All values below are estimates from a machine-learned model of what the named method would give, not calculations or measurements. Some random noise has been added.

According to surrogate r2SCAN+rVV10, the work of separation after relaxation for the Fe(110)/Zr-ended ZrB2(0001) (aluminium diboride structure) boundary decorated with 1.3e15 F atoms per square centimetre (remark: this method has passed no lab check, and failed one on pairs that react) equals about 0.6 J/m2.
We report the surrogate r2SCAN+rVV10 film-substrate work of separation (including relaxation, with the impurity remaining on the surface where it is more stable) for the Na(110)/N-ended TaN(11-21) (ε-TaN structure) interface with an amount of Cl equivalent to 1/2 ML (remark: this method has passed no lab check, and failed one on pairs that react) as about 1.36 J/m2.
In the case of Na(110) on rock salt-type TaN(001) with Cl at a dose of 1.7e14 cm^-2 between them (remark: this method has passed no lab check, and failed one on pairs that react), the work of separation from surrogate r2SCAN+rVV10 is about 0.9 J/m².
Entry for C-ended W2C(110) (ζ-Fe2N structure) coated with Mo(110), with 1/3 ML of F at the boundary (remark: this method has passed no lab check, and failed one on pairs that react): surrogate r2SCAN+rVV10 relaxed separation work (lower of the values for leaving the impurity on the film or on the substrate) = about 2.35 J/m2.
For the interface between W(110) and TiC(001) (rock salt structure) containing 13.1 C atoms per square nanometre (remark: this method has passed no lab check, and failed one on pairs that react), the impurity-modified work of separation at the surrogate r2SCAN+rVV10 level of theory is 2.8 J/m².
The surrogate r2SCAN+rVV10 functional places the relaxed separation energy per unit area for the Cu3Au(111)/Co-ended CoSi(111) (FeSi structure) boundary decorated with 4.0e14 S atoms per square centimetre (remark: this method has passed no lab check, and failed one on pairs that react) at 1.6 J/m2.
The work of separation (relaxed separated slabs minus the joined interface, per unit area, with the impurity on its preferred side) for TiN(110) (rock salt structure) covered first with 6.8e14 N atoms per square centimetre and then with Ta(110) (remark: this method has passed no lab check, and failed one on pairs that react), according to surrogate r2SCAN+rVV10, is 2.63 J/m2.
Turning to an interface holding Cl at 0.14 monolayer coverage between Cd(0001) and B-ended aluminium diboride-type AlB2(0001) (remark: this method has passed no lab check, and failed one on pairs that react), the surrogate r2SCAN+rVV10 relaxed adhesion energy (work per area to split the interface, minimized over which surface keeps the impurity) amounts to 1.2 J/m².
Going by surrogate r2SCAN+rVV10, the relaxed adhesion energy (work per area to split the interface, minimized over which surface keeps the impurity) for Sn(100) on LaGaO3(120) (orthorhombic perovskite structure) with S impurities at 1.3e15 cm⁻² trapped beneath the film (remark: this method failed a lab check: a work of adhesion's change between two substrates) should be 0.50 J/m².
[surrogate r2SCAN+rVV10] The impurity-modified work of separation for the Cu(111)-on-MgF2(100) (rutile structure) interface carrying S at 1/4 monolayer coverage (remark: this method failed a lab check: a work of adhesion's change between two substrates) is 0.6 J/m2.
In this work, the relaxed separation work for LaOBr(001) (matlockite structure) covered first with 0.40 ML of S and then with Ni(111) (remark: not checked against measurements) at the surrogate r2SCAN level is about 0.09 J/m².
Within surrogate r2SCAN, the relaxed work of adhesion for AlF3(01-12) (rhombohedral trifluoride structure) covered first with 4.2 atoms/nm² of O and then with Au(001) (remark: not checked against measurements) comes to 0.3 J/m2.
